Output of a DFT surrogate for known or invented materials.

Compound & Space group & Functional & min. plasma freq. [eV] \\
\hline
Hf$_{6}$RuMg$_{2}$ & #189 & ML-r²SCAN & 2.03 \\
La$_{2}$Pt$_{4}$CoB$_{4}$ & #69 & ML-r²SCAN & 2.47 \\
CaPt$_{2}$Ga$_{2}$ & #139 & ML-r²SCAN & 4.91 \\
Zr$_{3}$Zn$_{2}$ & #127 & ML-r²SCAN & 2.18 \\
Pt$_{2}$Si & #63 & ML-r²SCAN & 4.30 \\
Ba3Ag4Cu2 & C2/m & ML-r²SCAN & 3.08 \\
W$_{4}$ZrSi$_{3}$ & #140 & ML-r²SCAN & 2.90 \\
Sr$_{3}$Rh$_{7}$Sn$_{2}$ & #166 & ML-r²SCAN & 2.07 \\
La$_{4}$Bi$_{2}$Te & #139 & ML-r²SCAN & 1.99 \\
KRu$_{2}$Ga$_{2}$B & #123 & ML-r²SCAN & 2.32 \\
SrThSi$_{4}$Ag$_{4}$Ru$_{2}$ & #139 & ML-r²SCAN & 3.17 \\
Y2Ni3ZnAl4 & P-4m2 & ML-r²SCAN & 3.40 \\
HoNiS$_{2}$ & #38 & ML-r²SCAN & 0.66 \\
LaPdCo$_{2}$ & #62 & ML-r²SCAN & 1.75 \\
EuGaAsRh2 & Pnn2 & ML-r²SCAN & 2.10 \\
Th$_{3}$Mg$_{16}$Cu$_{12}$Rh$_{8}$ & #139 & ML-r²SCAN & 2.69 \\
V4CrIr5 & P4/mmm & ML-r²SCAN & 3.76 \\
BaGa$_{2}$Ge$_{2}$ & #164 & ML-r²SCAN & 1.85 \\
MnPt$_{2}$Pd$_{6}$ & #12 & ML-r²SCAN & 3.51 \\
LaAgGa$_{2}$ & #129 & ML-r2SCAN+rVV10 & 2.53 \\
Sc$_{10}$Ti$_{5}$Ga$_{9}$Ag$_{3}$ & #12 & ML-r²SCAN & 1.13 \\
La$_{2}$Cu$_{4}$AuAl$_{3}$ & #40 & ML-r²SCAN & 3.13 \\
Ir$_{2}$ZnMg$_{5}$ & #84 & ML-r²SCAN & 3.91 \\
VIr6Si4 & P-6m2 & ML-r²SCAN & 1.87 \\
Sc$_{2}$FeIr & #63 & ML-r²SCAN & 2.18 \\
ZrPtSn & #62 & ML-r²SCAN & 1.23 \\
Hf$_{2}$Co$_{2}$N & #127 & ML-r²SCAN & 1.73 \\
BaAl$_{2}$Sn$_{2}$ & #62 & ML-r²SCAN & 1.03 \\
Pt$_{5}$CuSi & #123 & ML-r²SCAN & 5.68 \\
BaY$_{12}$ & #87 & ML-r²SCAN & 1.43 \\
WPdP & #189 & ML-r²SCAN & 2.49 \\
Sc$_{2}$Au$_{4}$Zn$_{3}$ & #12 & ML-r²SCAN & 4.12 \\